Machine-learning estimates, not calculations

At the ML-HSE level, a S–S defect pair (S(C)–S(C)) in 4H-SiC shows an association energy (E_F at midgap, isolated defects minus complex) of -1.72 eV.